Antisite Nb on the Cu sublattice in NbCu3O4 in P-43m was studied in ML-DD-RSH-CAM (remark: further charges may be stable), where its trap level E_t − E_v (0/+) equals 2.0 eV.
Within ML-HSE06 hybrid DFT, Ca-site Mn in Au2CaO4 in I4_1/a (remark: further charges may be stable) is found to have a trap level E_t − E_v (0/+) of 0.8 eV.
O-site F in zinc tantalate (ZnTa2O6) in C2/c was studied in ML-r2SCAN with HSE06 band edges (remark: further charges may be stable), where its trap level E_t − E_v (0/+) equals 4.5 eV.
Within ML-HSE06 hybrid DFT, an O vacancy defect in magnesium orthostannate (Mg2SnO4) in I4/mmm (remark: further charges may be stable) is found to have a trap level E_t − E_v (0/+) of 2.6 eV.
A N vacancy defect in Ca3Ge6PN11 in Cm was studied in ML-r2SCAN with HSE06 band edges (remark: further charges may be stable), where its trap level E_t − E_v (0/+) equals 2.1 eV.
A native Zn interstitial in ZnCd2S3 in Imm2 was studied in ML-r2SCAN with HSE06 band edges (remark: further charges may be stable), where its trap level E_t − E_v (0/+) equals 2.2 eV.
Within ML-r2SCAN with HSE06 band edges, interstitial As in BAs in F-43m (remark: further charges may be stable) is found to have a trap level E_t − E_v (0/+) of 0.5 eV.
Within ML-HSE06 hybrid DFT, Tb on Ba's site in BaLa2ZnS5 in I4/mcm (remark: further charges may be stable; 4f levels left out) is found to have a trap level E_t − E_v (0/+) of 2.3 eV.
O on N's site in BN in P63mc was studied in ML-r2SCAN with HSE06 band edges (remark: further charges may be stable), where its trap level E_t − E_v (0/+) equals 5.8 eV.
Within ML-HSE06 hybrid DFT, O-site F in Hf3SiO8 in I-42m (remark: further charges may be stable) is found to have a trap level E_t − E_v (0/+) of 5.6 eV.
Within ML-DD-RSH-CAM, the H interstitial in cesium thiocyanate (CsSCN) in Pnma (remark: further charges may be stable) is found to have a trap level E_t − E_v (0/+) of 3.9 eV.
An As vacancy defect in ordered Cs0.5K0.5CaAs in P4mm was studied in ML-HSE06 hybrid DFT (remark: further charges may be stable), where its trap level E_t − E_v (0/+) equals 1.9 eV.
Sr vacancy in Sr2Si2As3P in C2 was studied in ML-HSE06 hybrid DFT (remark: further charges may be stable), where its trap level E_t − E_v (0/+) equals 0.0 eV.
Within ML-HSE06 hybrid DFT, a native W interstitial in WSr3N4 in C2 (remark: further charges may be stable) is found to have a trap level E_t − E_v (0/+) of 2.3 eV.
Within ML-r2SCAN with HSE06 band edges, a native O interstitial in scandium oxide (Sc2O3) in Ia-3 (remark: further charges may be stable) is found to have a trap level E_t − E_v (0/+) of 0.9 eV.
A native Ti interstitial in TiY2O5 in Pnma was studied in ML-HSE06 hybrid DFT (remark: further charges may be stable), where its trap level E_t − E_v (0/+) equals 4.7 eV.
A Ge vacancy defect in ordered CdGe0.5Si0.5P2 in I-4 was studied in ML-r2SCAN with HSE06 band edges (remark: further charges may be stable), where its trap level E_t − E_v (0/+) equals 0.7 eV.
Sc-site Fe in double perovskite ScCa2SbO6 was studied in ML-HSE06 hybrid DFT (remark: further charges may be stable), where its trap level E_t − E_v (0/+) equals 0.7 eV.
Within ML-HSE06 hybrid DFT, B-site Si in Ga7BN8 in Cm (remark: further charges may be stable) is found to have a trap level E_t − E_v (0/+) of 3.4 eV.
P on In's site in Al3In2P5 in I-4c2 was studied in ML-DD-RSH-CAM (remark: further charges may be stable), where its trap level E_t − E_v (0/+) equals 1.5 eV.
Li on Mg's site in MgGeO3 in R-3 was studied in ML-HSE06 hybrid DFT (remark: further charges may be stable), where its trap level E_t − E_v (0/+) equals 0.5 eV.
Within ML-r2SCAN with HSE06 band edges, O-site Cl in Mo10Rb6O33 in P-1 (remark: further charges may be stable) is found to have a trap level E_t − E_v (0/+) of 3.1 eV.
Within ML-r2SCAN with HSE06 band edges, Si-site Al in silicon carbide (SiC) in P3m1 (remark: further charges may be stable) is found to have a trap level E_t − E_v (0/+) of 0.0 eV.
Within ML-r2SCAN with HSE06 band edges, an O vacancy defect in Al17O21N3 in P2_1 (remark: further charges may be stable) is found to have a trap level E_t − E_v (0/+) of 2.7 eV.
Within ML-HSE06 hybrid DFT, a P vacancy defect in SmKP2S7 in I-4m2 (remark: further charges may be stable; 4f levels left out) is found to have a trap level E_t − E_v (0/+) of 1.6 eV.
The H interstitial in AgLa3O10P2 in P1 was studied in ML-r2SCAN with HSE06 band edges (remark: further charges may be stable), where its trap level E_t − E_v (0/+) equals 3.0 eV.
A vanadium vacancy defect in VCa2N3 in Cmce was studied in ML-r2SCAN with HSE06 band edges (remark: further charges may be stable), where its trap level E_t − E_v (0/+) equals 1.9 eV.
F vacancy in Ag2InF5 in Pnma was studied in ML-HSE06 hybrid DFT (remark: further charges may be stable), where its trap level E_t − E_v (0/+) equals 2.5 eV.
Within ML-r2SCAN with HSE06 band edges, interstitial Al in AlFeO3 in P-1 (remark: further charges may be stable) is found to have a trap level E_t − E_v (0/+) of 3.5 eV.
Within ML-HSE06 hybrid DFT, Co on N's site in ScN in Fm-3m (remark: further charges may be stable) is found to have a trap level E_t − E_v (0/+) of 0.6 eV.
An O vacancy defect in V2U5K6O23 in P2_1/c was studied in ML-DD-RSH-CAM (remark: further charges may be stable), where its trap level E_t − E_v (0/+) equals 4.3 eV.
Within ML-r2SCAN+rVV10 with HSE06 band edges, antisite Zn on the Te sublattice in ordered Mg0.5Zn0.5Te in P-4m2 (remark: further charges may be stable) is found to have a trap level E_t − E_v (0/+) of 1.2 eV.